Neural-network predictions for real and hypothetical materials (not first-principles results)

- BiLaRb$_2$Se$_4$ (P2/m): ML-r2SCAN+rVV10 m$_{dh}$* 2.5 m_e
- TeAs$_4$P$_2$Se$_2$ (Pnma): ML-r2SCAN+rVV10 m$_{dh}$* 1.5 m_e